Rough figures, taken from calculations and perturbed at random

With approximate HSE06, we obtain for the C–Sn complex (C_O–Sn_Ga) in monoclinic gallia a binding energy (positive if they attract) (C_O(0) + Sn_Ga(+1) → C_O–Sn_Ga(+1)) of 0.14 eV. With approximate HSE06, we obtain for the Y–H complex (Y_Zr–Hᵢ) in ordered Hf₀.₅Zr₀.₅O₂ in Pc, No. 7 (chemically ordered alloy) a binding energy (positive if they attract) (Y_Zr(-1) + H_i(+1) → Y_Zr–H_i(0)) of 0.25 eV. Calculations on the Si–O complex (Si_Al–Oᵢ) in α-aluminium oxide in R3̄c, No. 167 with approximate HSE06 yield a transition level above valence band (+2/+1) of 1.34 eV. Calculations on the S–vacancy complex (S_O–V_O) in alpha-quartz silicon dioxide with approximate HSE06 (remark: S_O–v_O(-2) has rearranged away from the named sites; the host may rearrange around S_O–v_O(-2)) yield a binding energy (positive if they attract) (S_O(0) + v_O(-1) + e⁻ → S_O–v_O(-2)) of 1.27 eV. With approximate HSE06, we obtain for the In–Cr complex (In_Si–Crᵢ) in diamond cubic silicon in Fd3̄m, No. 227 a transition level above valence band (+1/0) of 0.37 eV. Calculations on the Ti–H complex (Ti_Hf–Hᵢ) in hafnon (hafnium orthosilicate) with approximate HSE06 yield a binding energy (positive if they attract) (Ti_Hf(-1) + H_i(+1) → Ti_Hf–H_i(0)) of 0.98 eV. Calculations on the Sr–Ta complex (Sr_Hf–Ta_Hf) in baddeleyite-type hafnium dioxide with approximate HSE06 yield a transition level above valence band (-2/-3) of 5.75 eV. With approximate HSE06, we obtain for Co migration by the interstitial mechanism in In2O3 in Ia-3 (bixbyite, charge +3) (remark: At the highest saddle the closed shell isn't the lowest electronic state; If the spin changes on the way, to 2 unpaired electrons, the barrier in r2SCAN in the smaller cell could be as low as 1.27 eV; If the spin changes on the way, to 4 unpaired electrons, the barrier in r2SCAN could be as low as 1.04 eV; If the spin changes on the way, to 4 unpaired electrons, the barrier in HSE06 could be as low as 0.83 eV) a migration barrier (in all three dimensions) of 1.73 eV. Calculations on C on O's site next to interstitial F in monoclinic ZrO2 in P21/c with approximate HSE06 (remark: C_O–F_i(0) can rearrange into a lower defect; the host may rearrange around C_O–F_i(0); C_O–F_i can rearrange into a lower defect; the host may rearrange around F_i(0); F_i can rearrange into a lower defect) yield a binding energy (positive if they attract) (between neutral defects) of 3.43 eV. Calculations on Ge migration by the vacancy mechanism in SiC in P63mc (4H, on Si's site, paired with a vacancy of Si, charge -2, unpaired electrons: 2) with approximate r2SCAN yield a migration barrier (within the (0 0 1) plane) of 3.01 eV. With approximate HSE06, we obtain for the C–Mg complex (C_B–Mg_B) in h-boron nitride in P6₃/mmc, No. 194 a binding energy (positive if they attract) (C_B(+1) + Mg_B(-1) → C_B–Mg_B(0)) of 2.02 eV. With approximate HSE06, we obtain for the In–Si complex (In_Zn–Si_Zn) in wurtzite zinc(II) oxide a binding energy (positive if they attract) (between neutral defects) of -0.98 eV. With approximate r2SCAN, we obtain for interstitial He (Heᵢ) diffusion in indium(III) phosphide in F4̄3m, No. 216 (zinc-blende, net charge 0) a migration barrier (in all three dimensions) of 0.48 eV. With approximate HSE06, we obtain for interstitial Cr (Crᵢ) diffusion in germanium oxide in P4₂/mnm, No. 136 (rutile, triply positive, unpaired electrons: 3) a migration barrier (along [1 0 0]) of 1.96 eV. Calculations on interstitial P (Pᵢ) diffusion in lithium tantalate in R3c, No. 161 (rhombohedral, triply positive) with approximate HSE06 yield a migration barrier (within the (0 0 1) plane) of 3.56 eV. With approximate r2SCAN, we obtain for interstitial Al (Alᵢ) diffusion in IGZO in P2/m, No. 10 (ordered crystalline, triply positive) (remark: r2SCAN's barrier changed by +0.46 eV from the smaller supercell to the larger, so it may not be converged in the cell's size; In r2SCAN a form with the displaced host atom further from the guest, or the host further rearranged, lies up to 0.2 eV below the lowest compact form) a migration barrier (along [0 1 0]) of 1.76 eV.